- Mg3 Rh2 in P4/mbm, Rh vacancy migration, path: the easiest: ML-r2SCAN on a learned potential's paths diffusion barrier 1.72 eV
- barium cuprate (BaCuO2) in P4/mmm, O vacancy migration, path: the easiest: ML-r2SCAN on a learned potential's paths diffusion barrier 0.95 eV
- Mg4Nb3Zn2Cr3S18 in Cm, S migration by the vacancy mechanism, charge: -2, path: the easiest: ML-HSE06 on a learned potential's paths diffusion barrier 1.06 eV
- Ge1 Se3 Tl1 in Aea2, Tl vacancy migration, ion charge: 3, path: the easiest: ML-r2SCAN+rVV10 on a learned potential's paths diffusion barrier 0.62 eV
- ZnV2O6 in C2/m, Zn migration by the vacancy mechanism, charge: 2, path: the easiest: ML-r2SCAN on a learned potential's paths diffusion barrier 0.68 eV
- Si16 U7 V1 in I4/m, Si vacancy migration, path: the easiest: ML-r2SCAN on a learned potential's paths diffusion barrier 0.61 eV
- Ca3Si11AgTe3Rh in P31m, Si migration by the interstitial mechanism, path: the easiest: ML-r2SCAN on a learned potential's paths diffusion barrier 0.59 eV
- HgGe2Bi5Sb in P-4m2, Ge migration by the interstitial mechanism, path: the easiest: ML-r2SCAN+rVV10 on a learned potential's paths diffusion barrier 0.37 eV
- Bi8 Te9 in P-6m2, Te hopping between interstitial positions, path: the easiest: ML-r2SCAN+rVV10 on a learned potential's paths diffusion barrier 0.47 eV
- Ga2 Hg1 La1 Sb1 Te7 in R-3, Te vacancy migration, ion charge: -2, path: the easiest: ML-HSE06 on a learned potential's paths diffusion barrier 0.99 eV
- As1 Ca1 Rb1 in P4/nmm, Rb vacancy migration, ion charge: 2, path: the easiest: ML-HSE06 on a learned potential's paths diffusion barrier 0.39 eV
- Co1 In1 O3 in P63/mmc, O vacancy migration, ion charge: -2, path: the easiest: ML-HSE06 on a learned potential's paths diffusion barrier 1.55 eV
- Cs2 O6 Pd1 Te1 in P-3m1, Te vacancy migration, ion charge: 2, path: the easiest: ML-r2SCAN on a learned potential's paths diffusion barrier 2.15 eV
- Hf1 O12 Pb4 Ti3 in I4mm, Pb hopping between interstitial positions, ion charge: 2, path: the easiest: ML-r2SCAN on a learned potential's paths diffusion barrier 0.09 eV
- Ag1 Bi3 La5 in P63/mcm, La vacancy migration, path: the easiest: ML-r2SCAN+rVV10 on a learned potential's paths diffusion barrier 0.90 eV
- cerium sesquisulfide (Ce2S3) in C2/m, S hopping between interstitial positions, path: the easiest: ML-r2SCAN+rVV10 on a learned potential's paths diffusion barrier 0.76 eV
- scandium aluminate (ScAlO3) in Pnma, Sc vacancy migration, ion charge: 3, path: the easiest: ML-HSE06 on a learned potential's paths diffusion barrier 3.42 eV
- Zr2MnGe2 in C2/m, Ge migration by the vacancy mechanism, path: the easiest: ML-r2SCAN on a learned potential's paths diffusion barrier 1.17 eV
- beryllium selenide (BeSe) in P63mc, Be vacancy migration, ion charge: 2, path: the easiest: ML-r2SCAN on a learned potential's paths diffusion barrier 1.50 eV
- Ta3Sn in Pm-3n, Ta migration by the interstitial mechanism, path: the easiest: ML-r2SCAN on a learned potential's paths diffusion barrier 0.27 eV
- HfAl3 in C2/m, Al migration by the vacancy mechanism, path: the easiest: ML-r2SCAN on a learned potential's paths diffusion barrier 0.68 eV
- Mn3 O10 Sr4 in Cmce, O vacancy migration, ion charge: -2, path: the easiest: ML-r2SCAN+U on a learned potential's paths diffusion barrier 0.53 eV
- double antiperovskite Na6OSI2, S vacancy migration, ion charge: 2, path: the easiest: ML-HSE06 on a learned potential's paths diffusion barrier 1.73 eV
- In2SiS3 in P-1, In migration by the vacancy mechanism, charge: 2, path: the easiest: ML-r2SCAN on a learned potential's paths diffusion barrier 0.44 eV
- Ac2 H2 Se1 Te1 in P-3m1, Se hopping between interstitial positions, path: the easiest: ML-HSE06 on a learned potential's paths diffusion barrier 0.57 eV
- Bi2 O4 Sr1 in P4/ncc, O hopping between interstitial positions, ion charge: -2, path: the easiest: ML-HSE06 on a learned potential's paths diffusion barrier 0.76 eV
- Ga1 N1 Pd1 Y1 in C2/m, Y vacancy migration, path: the easiest: ML-r2SCAN on a learned potential's paths diffusion barrier 2.49 eV
- CaZn7O8 in P3m1, Ca migration by the interstitial mechanism, charge: 2, path: the easiest: ML-HSE06 on a learned potential's paths diffusion barrier 0.74 eV
- Fr2 Np2 O7 in C2/m, Fr vacancy migration, ion charge: 2, path: the easiest: ML-r2SCAN on a learned potential's paths diffusion barrier 0.91 eV
- K2 Nb2 O5 in P4/mmm, O hopping between interstitial positions, path: the easiest: ML-r2SCAN on a learned potential's paths diffusion barrier 0.79 eV
- InScS3 in R3c, S migration by the vacancy mechanism, charge: -2, path: the easiest: ML-HSE06 on a learned potential's paths diffusion barrier 0.98 eV
- PrAlTeO6 in P-31c, Pr migration by the vacancy mechanism, charge: 3, path: the easiest: ML-r2SCAN+U on a learned potential's paths diffusion barrier 3.26 eV